## Cmcm CaSO4(100) on I41/amd TiO2(101)
ML-r2SCAN+rVV10 with HSE06 band edges results
valence offset (film less substrate): -0.49 eV

## Fm-3m ZrO2(110) on R-3m RbLuSe2(11-20)
ML-r2SCAN+rVV10 with HSE06 band edges results
valence offset (film less substrate): -2.58 eV

## cubic ZnS(110)/monoclinic Al2Ge2O7(100) stack
ML-r2SCAN+rVV10 with HSE06 band edges results
valence offset (film less substrate): 1.95 eV

## orthorhombic MgNb2O6(100)/tetragonal BaSrTi2O6(110) [perovskite (100)] stack
ML-r2SCAN+rVV10 with HSE06 band edges results
valence offset (film less substrate): -1.00 eV

## hexagonal WSe2(0001)/orthorhombic CaSnO3(001) stack
ML-r2SCAN+rVV10 with HSE06 band edges results
valence offset (film less substrate): 2.33 eV

## Fm-3m KF(100) on F-43m LiZnN(110)
ML-r2SCAN+rVV10 with HSE06 band edges results
valence offset (film less substrate): -5.69 eV

## cubic ZnS(110)/orthorhombic K2SO4(100) stack, fit 2
ML-r2SCAN+rVV10 with HSE06 band edges results
valence offset (film less substrate): 1.42 eV

## tetragonal LaOCl(001)/cubic LaAlO3(100) stack
ML-r2SCAN+rVV10 with HSE06 band edges results
valence offset (film less substrate): -1.58 eV

## orthorhombic CaPtO3(110)/hexagonal ZnO(11-20) stack
ML-r2SCAN+rVV10 with HSE06 band edges results
valence offset (film less substrate): 0.65 eV

## R3m BaTiO3(11-20) on Fd-3m Y2Ti2O7(110)
ML-r2SCAN+rVV10 with HSE06 band edges results
valence offset (film less substrate): 0.24 eV

## cubic BaSe(100)/tetragonal Si3Ge(112) [diamond structure (110)] stack
ML-r2SCAN+rVV10 with HSE06 band edges results
valence offset (film less substrate): -1.63 eV

## monoclinic MgGeO3(11-1)/monoclinic BiVO4(110) stack, fit 2
ML-r2SCAN+rVV10 with HSE06 band edges results
valence offset (film less substrate): -0.72 eV

## tetragonal LaCuOS(102)/trigonal La2O3(01-11) stack
ML-r2SCAN+rVV10 with HSE06 band edges results
valence offset (film less substrate): 2.16 eV

## cubic BaF2(111)/monoclinic HfSe3(001) stack
ML-r2SCAN+rVV10 with HSE06 band edges results
valence offset (film less substrate): -3.33 eV

## hexagonal AlN(11-20)/monoclinic InNbO4(11-1) stack
ML-r2SCAN+rVV10 with HSE06 band edges results
valence offset (film less substrate): 1.11 eV

## tetragonal InGaP2(100) [zincblende (110)]/orthorhombic Sr2Nb2O7(010) stack
ML-r2SCAN+rVV10 with HSE06 band edges results
valence offset (film less substrate): 3.51 eV

## orthorhombic Ca2SnO4(010)/tetragonal CuInSe2(110) stack
ML-r2SCAN+rVV10 with HSE06 band edges results
valence offset (film less substrate): -2.51 eV

## cubic ZnSe(110)/cubic Pr2O3(110) stack
ML-r2SCAN+rVV10 with HSE06 band edges results
remark: 4f levels left out
valence offset (film less substrate): 1.86 eV

## cubic Cu3TaSe4(110)/tetragonal SrBr2(001) stack, fit 2
ML-r2SCAN+rVV10 with HSE06 band edges results
valence offset (film less substrate): 1.98 eV

## orthorhombic Ca2SnO4(101)/HfO2(001) (Pbca) stack
ML-r2SCAN+rVV10 with HSE06 band edges results
valence offset (film less substrate): 0.55 eV

## tetragonal AgGaTe2(101)/cubic TiNiSn(100) stack
ML-r2SCAN+rVV10 with HSE06 band edges results
valence offset (film less substrate): -0.08 eV

## cubic KF(100)/cubic LiBr(100) stack
ML-r2SCAN+rVV10 with HSE06 band edges results
valence offset (film less substrate): -2.30 eV

## R-3m Ge4As2Te7(0001) on R-3m CdCl2(0001)
ML-r2SCAN+rVV10 with HSE06 band edges results
valence offset (film less substrate): 4.40 eV

## orthorhombic SrZrO3(001)/trigonal Sm2O2S(01-11) stack
ML-r2SCAN+rVV10 with HSE06 band edges results
remark: 4f levels left out
valence offset (film less substrate): -1.48 eV